Machine-learning estimates, not calculations

Q: What does estimated r2SCAN+rVV10 give for nickel(001) on a tantalum pentoxide (111) substrate (remark: this method failed a lab check: a work of adhesion's change between two substrates)?
A: The work of separation is 1.66 J/m².

Task: estimate the estimated r2SCAN+rVV10 result for P213 CoSi(110) on Fm-3m TiN(100).
Answer: work of separation 1.73 J/m²

Q: What does estimated r2SCAN+rVV10 give for Fm-3m ScSb(100) on Pm-3m TiRu(110)?
A: The work of separation is 2.67 J/m².

Task: estimate the estimated r2SCAN+rVV10 result for Pm-3m LiTl(111) on R-3m PdCoO2(0001).
Answer: work of separation 3.25 J/m²